Surrogate-model predictions

With ML-r2SCAN+rVV10, we obtain for Fm-3m Pd(100) on Pnma PdGe(111) a work of separation of 3.71 J/m². Calculations on Pm-3m ScPt3(100) on Pm-3m Ti3InN(100) with ML-r2SCAN+rVV10 yield a work of separation of 4.3 J/m². Calculations on Mo(100) (Im-3m) on top of Ni3S2(10-11) (R32) with ML-r2SCAN+rVV10 yield a work of separation of 3.37 J/m². With ML-r2SCAN+rVV10, we obtain for Ni(100) (Fm-3m) on top of Rb2PtS2(013) (Immm) (remark: this method failed a lab check: work of separation) a work of separation of 1.68 J/m². With ML-r2SCAN+rVV10, we obtain for Ta2N(10-10) (P-31m) on top of LaRu2(110) (Fd-3m) a work of separation of 4.17 J/m². With ML-r2SCAN+rVV10, we obtain for Fm-3m K2S(110) on P4/nmm BiOF(001) a work of separation of 0.44 J/m². With ML-r2SCAN+rVV10, we obtain for P63/mmc Ho(0001) on P63mc BeO(0001)A (remark: this method failed a lab check: work of separation) a work of separation of 1.95 J/m². With ML-r2SCAN+rVV10, we obtain for YPt3(110) (Pm-3m) on top of RuSe2(100) (Pa-3) (remark: this method failed a lab check: work of separation) a work of separation of 2.41 J/m². With ML-r2SCAN+rVV10, we obtain for TaMoN(001) (P4/nmm) on top of YAg(110) (Pm-3m) a work of separation of 1.97 J/m². With ML-r2SCAN+rVV10, we obtain for BiFeO3(11-20) (R3c) on top of Li2Te(110) (Fm-3m) a work of separation of 1.02 J/m². Calculations on ScPd3(111) (Pm-3m) on top of Na(110) (Im-3m) with ML-r2SCAN+rVV10 yield a work of separation of 1.53 J/m². With ML-r2SCAN+rVV10, we obtain for ZrB2(10-11) (P6/mmm) on top of PtCoO2(01-12) (R-3m) a work of separation of 3.25 J/m². With ML-r2SCAN+rVV10, we obtain for Fm-3m Pt(100) on P6/mmm TaB2(10-12) a work of separation of 5.26 J/m². With ML-r2SCAN+rVV10, we obtain for Pm-3n Nb3Pt(111) on Pm-3m Ni3Si(111) a work of separation of 4.16 J/m². With ML-r2SCAN+rVV10, we obtain for ThCl4(100) (I41/amd) on top of WSe2(0001) (P63/mmc) a work of separation of 0.17 J/m². With ML-r2SCAN+rVV10, we obtain for Pb(100) (Fm-3m) on top of SiO2(100) (P41212) (remark: this method failed a lab check: work of separation) a work of separation of 1.44 J/m².